Values estimated by a neural network for materials that may not exist

compound	symmetry	method	elastic constant C44 [GPa]
ScCoIr₄ intermetallic	C2	ML-DFT (r2SCAN)	108.6